# Learned estimates of DFT results for real and hypothetical materials (not first-principles results)

CaTeO4 (space group I4_1/a), Cl(O) defect; ML-r2SCAN with HSE06 band edges (remark: further charges may be stable); E(0/+) - E_VBM: 3.00 eV
strontium zinc selenide Sr2ZnSe3 (space group Pnma), V(Se) defect; ML-r2SCAN with HSE06 band edges (remark: further charges may be stable); E(0/+) - E_VBM: 1.52 eV
MgAl2SiO6 (space group R-3m), Ge(Al) defect; ML-r2SCAN with HSE06 band edges (remark: further charges may be stable); E(0/+) - E_VBM: 5.17 eV
calcium palladium selenide Ca2PdSe (space group R-3m), Al(Pd) defect; ML-r2SCAN with HSE06 band edges (remark: further charges may be stable); E(0/+) - E_VBM: 0.41 eV
intermetallic LiNbIrAl (space group F-43m), Ir(i) defect; ML-r2SCAN+rVV10 with HSE06 band edges (remark: further charges may be stable); E(0/+) - E_VBM: 0.61 eV
Ba2LaAsO6 (space group P2_1/c), V(O) defect; ML-HSE06 hybrid DFT (remark: further charges may be stable); E(0/+) - E_VBM: 2.90 eV
Cd2Si3Se4S4 (space group P-4), As(Si) defect; ML-HSE06 hybrid DFT (remark: further charges may be stable); E(0/+) - E_VBM: 1.71 eV
Tb2Ti2O5S2 (space group I4/mmm), Cl on S's site; ML-r2SCAN with HSE06 band edges (remark: further charges may be stable; 4f levels left out); E(0/+) - E_VBM: 1.96 eV